Task: estimate the ML-r2SCAN + spin-orbit coupling result for Cs2BaO2 (C2/m).
Answer: CB spin splitting 0 meV

Q: What does ML-r2SCAN + spin-orbit coupling give for LiAsPdSe3 (P212121)?
A: The CB spin splitting is 7 meV.